Q: What does ML-r2SCAN give for Ir2Cu2V5O12 (space group P1)?
A: The mh* is 5.4 m_0.

Q: What does ML-RPBE give for Sn2Sc4N3(0001) (space group P-3m1)?
A: The ΔE_O (RPBE) is 0.65 eV.

Task: estimate the ML-r2SCAN+rVV10 result for Fm-3m LaS(100) on P-4m2 InGaP2(001) [zincblende (100)] (remark: this method failed a lab check).
Answer: ideal work of separation (W_sep) 1.40 J m-2

Task: estimate the ML-r2SCAN result for Sr2Al2SiBi2CO12 (space group P-1).
Answer: ε_inf 3.67

Q: What does ML-r2SCAN+rVV10 give for Cd2MgTe3 (space group P42/mnm)?
A: The mh* is 0.83 m_0.

Task: estimate the ML-r2SCAN+rVV10 result for R-3m Ba3P2O8(0001) on Fm-3m RbI(100) (remark: this method failed a lab check).
Answer: ideal work of separation (W_sep) 0.27 J m-2

Task: estimate the ML-r2SCAN+rVV10 with HSE06 band edges result for F-43m ZnTe(110) on P-4m2 InGaSb2(100) [zincblende (110)].
Answer: valence band offset of ZnTe with respect to InGaSb2 -0.79 eV

Task: estimate the ML-r2SCAN+rVV10 result for amorphous In–Ge–Te–S (34 at.% In, 10 at.% Ge, 41 at.% Te and 15 at.% S) (remark: a learned potential made the glass).
Answer: mass density 5.44 g cm⁻³